# Approximate values from a learned model for possibly hypothetical materials

FeNbO₂F₄ (Pc, #7)
functional: ML-r²SCAN+U
conduction-band effective mass: 20.3 m0

Mg-Cu-Zn compound MgCu₃Zn₂ (P4/mmm, #123)
functional: ML-r2SCAN meta-GGA
bulk modulus B0: 110 GPa

In₂GeS (I4̄2d, #122)
functional: ML-r2SCAN meta-GGA
average LTC at 300 K excluding isotope scattering, from r2SCAN Boltzmann transport calculations: 8.1 W/(m K)

Sm(0001) (P6₃/mmc)/ZnO(112̄0) (P6₃mc)
functional: ML-r²SCAN+rVV10 with HSE06 band edges
remark: this method failed a lab check; 4f levels left out
electron injection barrier: -0.08 eV

Mg2Au3Sn (P-3m1)
functional: ML-r2SCAN meta-GGA
G: 18.8 GPa

CdInPTe (R3m, #160)
functional: ML-r²SCAN+rVV10
bulk modulus B0: 54 GPa

LaNiO (P-62m), neutral La vacancy, La-rich
functional: ML-r2SCAN meta-GGA
ΔEf: 3.50 eV

AgCuS(110) (Cmcm) deposited on BaZrO₃(100) (Pm3̄m)
functional: ML-r²SCAN+rVV10 with HSE06 band edges
hole barrier from AgCuS into BaZrO₃: 2.29 eV

Hg0.0625Zn0.9375S0.8125Te0.1875/GaP0.4375Sb0.5625 on GaAs(001)
functional: ML-HSE06 with spin–orbit coupling
remark: this method failed a lab check
electron barrier from Hg₀.₀₆₂₅Zn₀.₉₃₇₅S₀.₈₁₂₅Te₀.₁₈₇₅ into GaP₀.₄₃₇₅Sb₀.₅₆₂₅: 0.23 eV

Cu alloyed with Tc (T = 650 K)
functional: ML-r2SCAN meta-GGA
Gibbs energy of GB segregation: -0.30 eV

La3Pr2Ti2B2C3 (P63/mmc)
functional: ML-r²SCAN, quasi-harmonic to first order
average linear CTE at 300 K (r2SCAN): 7.6 ppm/°C

CaBe(CO₃)₂ (Pc, #7)
functional: ML-r2SCAN meta-GGA
orientation-averaged linear expansion coefficient α(300 K): 9.9 ppm/°C

cesium cobalt scandium bromide CsCo₂ScBr₈ (R3̄, #148)
functional: ML-r²SCAN+U+rVV10
estimated band gap: 2.79 eV

Zn(0001) bonded to NbSi₂(0001)
functional: ML-r²SCAN+rVV10
remark: this method failed a lab check
work of separation: 2.27 J m-2

Li₂SnSe₃·7H₂O(0 1 2̄) slab (P1̄, #2), from the bulk band edges
functional: ML-r²SCAN+rVV10
IP: 5.49 eV

Zr-Nb compound ZrNb₈ (I4/mmm, #139)
functional: ML-r2SCAN meta-GGA
bulk modulus B0: 159 GPa